# A fitted model's guesses (not simulated directly)

LaY0.25Sc0.75O3/Pb0.5Sr0.5HfO3 heterojunction grown on SrHf0.75Ti0.25O3(001); an ML model of a dielectric-dependent hybrid + SOC (remark: this method failed a lab check); valence-band edge of LaSc0.75Y0.25O3 above that of Sr0.5Pb0.5HfO3: -0.76 eV